Machine-learning estimates, not calculations

Calculations on Cd on Hf's site next to Ga on Hf's site in HfZrO4 (Pc) (an ordered alloy) with surrogate HSE06 (remark: shallow levels aren't counted) yield a transition level (5-/3-) above Ev of 5.55 eV.
Calculations on the B–Sb complex (BSi–SbC) in 4H-SiC with ML-HSE06 (remark: shallow levels aren't counted) yield a double donor level (+/2+) above Ev of 0.13 eV.
Calculations on the Ca–K complex (CaB–KB) in hexagonal BN with ML-predicted HSE06 (remark: shallow levels aren't counted) yield a double acceptor level (2-/-) above Ev of 3.53 eV.
Calculations on N on O's site next to interstitial vanadium (V, which isn't a vacancy) in beta-Ga2O3 (C2/m) with ML-predicted HSE06 (remark: shallow levels aren't counted) yield a donor level (0/+) above Ev of 3.69 eV.
With ML-estimated r2SCAN, we obtain for Hf migration by the interstitial mechanism in ZrO2 (P21/c) (monoclinic, charge +3) a migration barrier of 2.37 eV.
With surrogate HSE06, we obtain for the Ge–Ta complex (GeW–TaW) in 2H-WSe2 (P6_3/mmc) a pairing energy for Fermi energy at the conduction band edge (energy cost of separating the pair) of -0.92 eV.
With ML-HSE06, we obtain for the Al–Pd complex (AlSi–PdSi) in Si-I a pairing energy for (Al(Si)–Pd(Si))^{0} formed from Al(Si)^{-} + Pd(Si)^{+} (energy cost of separating the pair) of 0.91 eV.
Calculations on Al on In's site next to interstitial Na in bixbyite In2O3 (Ia-3) with ML-HSE06 yield a pairing energy for Fermi energy at mid-gap (energy cost of separating the pair) of 0.22 eV.
With ML-estimated HSE06, we obtain for Y on Ge's site next to interstitial vanadium (V, which isn't a vacancy) in rutile GeO2 (P42/mnm) a pairing energy for Fermi energy at the valence band edge (energy cost of separating the pair) of 0.79 eV.
Calculations on the C–La complex (CO–LaZn) in wurtzite ZnO (P6_3mc) with estimated HSE06 yield a pairing energy for Fermi energy at mid-gap (energy cost of separating the pair) of 0.11 eV.
With surrogate HSE06, we obtain for Ba on Al's site next to Re on Al's site in wurtzite AlN (P63mc) a pairing energy for neutral pair from neutral constituents (energy cost of separating the pair) of 2.69 eV.
Calculations on Sn(i) migration in TiO2 (P4_2/mnm) (rutile, charge state +2) with ML-r2SCAN yield a migration barrier of 1.31 eV.
Calculations on the Lu–O complex (Lu(Hf)–O(i)) in polar orthorhombic HfO2 (Pca2_1) with ML-HSE06 yield a pairing energy for (Lu(Hf)–O(i))^{+} formed from Lu(Hf)^{-} + O(i)^{2+} (energy cost of separating the pair) of 0.72 eV.
With estimated HSE06, we obtain for Ti on Ga's site next to interstitial Mn in wurtzite GaN (P63mc) (remark: shallow levels aren't counted) a transition level (3+/4+) above Ev of 0.07 eV.
Calculations on the Li–Te complex (LiAl–TeO) in alpha-Al2O3 with surrogate HSE06 (remark: shallow levels aren't counted) yield a transition level (0/2+) below Ec of 5.96 eV.
Calculations on the F–Te complex (FO–TeO) in hafnon (HfSiO4) with surrogate HSE06 (remark: shallow levels aren't counted) yield a transition level (3+/4+) above Ev of 0.37 eV.
Calculations on v(O)-mediated N(O) diffusion in SrTiO3 (I4/mcm) (tetragonal, charge state +3) with ML-predicted HSE06 yield a migration barrier of 1.11 eV.
Calculations on the F–Te complex (FO–TeO) in α-quartz SiO2 with ML-estimated HSE06 yield a pairing energy for (F(O)–Te(O))^{+} formed from F(O)^{+} + Te(O)^{0} (energy cost of separating the pair) of 0.95 eV.
Calculations on the Cl–vacancy complex (ClO–VY) in cubic Y2O3 with ML-estimated HSE06 yield a pairing energy for (Cl(O)–v(Y))^{2-} formed from Cl(O)^{+} + v(Y)^{3-} (energy cost of separating the pair) of 2.5 eV.
With ML-predicted HSE06, we obtain for Mn(i) migration in GaAs (F-43m) (zinc-blende, charge state 0) a migration barrier of 0.41 eV.
With estimated r2SCAN, we obtain for Nb(i) migration in CaF2 (Fm-3m) (fluorite-type, charge state +5) a migration barrier of 3.25 eV.
With surrogate HSE06, we obtain for the C–Cl complex (C(i)–Cl(i)) in hexagonal La2O3 (P-3m1) a pairing energy for Fermi energy at mid-gap (energy cost of separating the pair) of 1.34 eV.
Calculations on the Ca–Zn complex (CaSi–ZnSi) in beta-Si3N4 (P6_3/m) with ML-estimated HSE06 yield a pairing energy for (Ca(Si)–Zn(Si))^{-} formed from Ca(Si)^{0} + Zn(Si)^{-} (energy cost of separating the pair) of 0.94 eV.
With ML-estimated r2SCAN, we obtain for v(Zn)-mediated Mg(Zn) diffusion in ZnTe (F-43m) (zinc-blende, charge state -2) a migration barrier of 1.28 eV.